ML estimates for known or invented materials.

| crystal | space group | case | theory | remark | result |
|---|---|---|---|---|---|
| cubic FeGeHfRu | F-43m | - | ML-HSE06 hybrid DFT | - | electronic permittivity 22 |
| orthorhombic Al5Ge2ScTa6 | C222_1 | (131) slab | ML-DFT (PBEsol) | - | surface energy 2.2 J/m² |
| orthorhombic B6CLi | Cmce | migration of the Li vacancy, path: the easiest | ML-HSE06 on a learned potential's paths | - | migration barrier 0.9 eV |
| monoclinic CeLiNaTe3 | P2_1/m | - | ML-r2SCAN meta-GGA | - | hole mass 2.2 m_e |
| monoclinic Ag2CdSeSiTe3 | Cm | - | ML-HSEsol | - | predicted band gap 1.2 eV |
| P21/c La2Si2O7(001) on P4/nmm SnO(001) | - | - | ML-r²SCAN+rVV10 with HSE06 band edges | - | valence offset (film less substrate) -3.6 eV |
| hexagonal Mg | P6_3/mmc | dilute Mo impurity | ML-r2SCAN meta-GGA | - | heat of solution from its element 1.6 eV |
| KTlLa4O4Te3 | Cmmm | - | ML-DD-r²SCANH with spin-orbit coupling | - | predicted band gap 1.8 eV |
| Li2CaUO4 | P2/m | - | ML-r2SCAN meta-GGA | - | predicted band gap 0.6 eV |
| Si solute in Ni at 550 K | - | - | ML-r2SCAN meta-GGA | - | free energy of segregation to grain boundaries -0.4 eV |
| LiCe3Cu10Te4S19 | P21/c | interstitial Cu | ML-r²SCAN with HSE06 band edges | further charges may be stable | transition level above valence band (0/-1) 1.3 eV |
| orthorhombic BaPdSr3 | Pmn2_1 | - | ML-r2SCAN meta-GGA | - | phonon-limited resistivity at 300 K 56 μΩ cm |
| tetragonal BeTe2Zn | P4_12_12 | - | ML-r2SCAN meta-GGA | - | formation energy -0.5 eV per atom |
| Ni(111) on CaTiO3(001) (orthorhombic perovskite structure) | - | - | ML-r²SCAN+rVV10 | this method failed a lab check | work of separation 1.3 J/m² |
| junction between PbTi0.75Hf0.25O3 and Y0.5La0.5ScO3 grown on SrZr0.75Ge0.25O3(001) | - | - | an ML model of a dielectric-dependent hybrid + SOC | this method failed a lab check | electron barrier from the first layer into the second 2.8 eV |
| ZnO–In2O3–SiO2 glass (50.9 mol% ZnO, 21.2 mol% In2O3, 27.9 mol% SiO2) | - | - | ML-r²SCAN+rVV10 | a learned potential made the glass | Young's modulus 92 GPa |